Calculated results with some random noise added

Within approximate HSE06, Ga substituting for Si adjacent to Al at a site normally held by Si in α-quartz SiO2 (remark: the host may rearrange around Al_Si–Ga_Si(+1)) is found to have a defect-pair binding energy for Al_Si(+1) + Ga_Si(0) → Al_Si–Ga_Si(+1) of 0.51 eV.
Within approximate HSE06, Cd on Ga's site next to Li on Ga's site in alpha-GaN (remark: the host may rearrange around Cd_Ga–Li_Ga(+1)) is found to have a binding energy for Cd_Ga(0) + Li_Ga(+1) → Cd_Ga–Li_Ga(+1) of 0.97 eV.
Within approximate HSE06, one Ge atom in place of a host Zr atom and the Hf_Zr substitutional defect side by side in monoclinic ZrO2 is found to have a binding energy (positive if they attract) (Fermi level at the conduction band's bottom) of -0.24 eV.
A nearest-neighbor pair of N on the O site and Hf replacing an Al atom in α-Al2O3 was studied in approximate HSE06, where its ε(-1/-2) − E_V equals 8.18 eV.
The first-neighbour pair formed by Mg at a site normally held by Si and the B_C substitutional defect in 4H-SiC was studied in approximate HSE06 (remark: B_C–Mg_Si(+3) can rearrange into a lower defect; B_C–Mg_Si can rearrange into a lower defect), where its binding energy for B_C(+1) + Mg_Si(+1) + h⁺ → B_C–Mg_Si(+3) equals 2.96 eV.
Within approximate HSE06, a complex of a Ca atom occupying a Hf site and a H atom at an interstitial site in monoclinic HfO2 (remark: the host may rearrange around Ca_Hf–H_i(+2); the host may rearrange around Ca_Hf(0)) is found to have an association energy for Ca_Hf(0) + H_i(+1) + h⁺ → Ca_Hf–H_i(+2) of 0.74 eV.